ML estimates for possibly hypothetical materials (not calculations).

formula & symmetry & theory & Young's modulus E [GPa] \\
\hline
SnAl$_{3}$La$_{2}$ & #191 & ML-r²SCAN & 117 \\
RhZnLa$_{6}$ & #12 & ML-r2SCAN+rVV10 & 39.7 \\
PbP$_{2}$O$_{7}$ & #4 & ML-r²SCAN & 71 \\
Bi$_{2}$Ca$_{7}$S$_{10}$ & #1 & ML-r²SCAN & 79 \\